Values estimated by a neural network (not calculations).

ML-r2SCAN run on Ga4YGd3Se8O4 [Pca2_1, No. 29] finished: high-frequency dielectric constant ε∞ = 6.41
ML-RPBE run on CsTe3O6 (110) surface [P-4, No. 81] finished: RPBE ΔE_ads(*Cl) = 0.22 eV
ML-HSE06 run on K3OCl [Pm-3m, No. 221], point defect V_Cl (remark: further charges may be stable) finished: donor level (+/0) above Ev = 1.19 eV
ML-r²SCAN+U run on ZrIn2NiS6 [R3, No. 146], at 300 K finished: phonon thermal conductivity of the isotopically pure crystal = 2.48 W/m·K
ML-r²SCAN+rVV10 run on Ba2BiSbTe5 [Pnma] (remark: without LO-TO splitting) finished: highest phonon wavenumber at q = 0 (without LO–TO splitting) = 165 cm-1
ML-r²SCAN, quasi-harmonic to first order run on Cu7In15La12S43 [Pbam, No. 55] finished: αV/3 at 300 K (r2SCAN) = 11.2 10⁻⁶/K
an ML model of a dielectric-dependent hybrid + SOC run on junction between β-(In0.25Ga0.75)2O3 and β-(Al0.125Ga0.875)2O3, coherently strained to (001)-oriented β-Al1.25In0.25Ga0.5O3 (remark: this method failed a lab check) finished: conduction-band offset (β-Al0.25Ga1.75O3 minus β-In0.5Ga1.5O3) = 0.59 eV
ML-HSE06 run on FeCs4SbO6 (010) surface [Amm2, No. 38], from the bulk band edges finished: ionization potential (IP) = 3.68 eV
ML-r2SCAN run on In2Cd3BP3S3 [P-1, No. 2] finished: static relative permittivity = 11.1
ML-RPBE run on GaTa (001) surface [P4/mmm, No. 123] finished: RPBE ΔE_ads(*H) = -0.47 eV
ML-r²SCAN+rVV10 run on Ni3GeS5 [Pm, No. 6] finished: B0 = 71 GPa
ML-r²SCAN+rVV10 run on amorphous Mo59Al23Sn18 oxide (remark: a learned potential made the glass) finished: dens. = 4.75 g/cm³
ML-r2SCAN run on InBa3AsSi2 [P4/mcc, No. 124] finished: estimated band-gap energy = 0.00 eV
ML-r2SCAN run on SrCa6Y4In2 [P3121] finished: estimated band-gap energy = 0.00 eV
ML-r²SCAN+rVV10 run on Hf0.65Zr0.27Si0.08O1.634N0.244 glass (remark: a learned potential made the glass) finished: energy of formation from the elements = -3.36 eV/atom
ML-r²SCAN+rVV10 run on Pm-3m YMg(110) on R-3m LaSb5O12(10-11) (remark: this method failed a lab check) finished: work of separation per unit area = 4.23 J m-2